| crystal | space group | theory | estimated band-gap energy [eV] |
|---|---|---|---|
| rhombohedral PbPtS3 | R-3, #148 | ML-HSE06+D3 | 1.05 |
| triclinic Ca3La3Al3Ti2ReO18 | P1, #1 | ML-HSE06 hybrid DFT | 1.98 |
| monoclinic Ba7Cr32SnO56 | C2, #5 | ML-HSE06 hybrid DFT | 2.37 |
| Sr3ScPS3 | P4/mmm | ML-HSE06 hybrid DFT | 0.83 |
| Na3Fe3CoGe3F28 | Cm | ML-HSE06 hybrid DFT | 3.46 |
| monoclinic Sr2FeCu3BiRu3 | P21/m, #11 | ML-HSE06 with spin-orbit coupling | 0.00 |
| rhombohedral Zr5CuBi3 | R3m, #160 | ML-HSE06 hybrid DFT | 0.00 |
| Tl3CuI5 | I4/mcm | ML-HSEsol | 0.90 |
| BaCa2Y6O12 | P-6 | ML-HSE06 hybrid DFT | 4.61 |
| tetragonal ZnH2 (zinc dihydride) | I-42d, #122 | ML-HSE06 hybrid DFT | 4.56 |
| Fr3Fe(PO4)2 | Cm | ML-HSE06 hybrid DFT | 3.93 |
| rhombohedral CaZrO3 (calcium zirconium trioxide) | R3c, #161 | ML-GW (G₀W₀@r2SCAN) | 6.77 |
| triclinic BaNi(TeO3)2 | P-1, #2 | ML-HSE06 hybrid DFT | 4.03 |
| monoclinic K2Tl3Cl5 | C2/m, #12 | ML-HSE06 hybrid DFT | 3.85 |
| orthorhombic Ac6P3H6Cl2F | Pna21, #33 | ML-HSE06 hybrid DFT | 1.99 |
| K6Tl4Rh2PbCl18 | R-3 | ML-HSE06 hybrid DFT | 2.92 |
| triclinic Ca23YPaW7O48 | P-1, #2 | ML-HSE06 hybrid DFT | 4.33 |
| tetragonal NH4RbCl2 | I41/amd, #141 | ML-HSE06 hybrid DFT | 6.32 |
| monoclinic ZrGeSb6 | C2/m, #12 | ML-HSE06 hybrid DFT | 0.00 |
| tetragonal Al3Fe2Ag5F20 | P4/m, #83 | ML-HSE06 hybrid DFT | 3.22 |
| Sr3SnOS3 | Cm | ML-HSE06 hybrid DFT | 1.84 |
| HgGa4P4Se | R3m | ML-G0W0 with spin-orbit coupling | 1.68 |
| Pd(NO3)2 | P21/c | ML-HSE06 hybrid DFT | 3.49 |
| ZnSrTi2O6 | P4/nmm | ML-HSE06 hybrid DFT | 3.43 |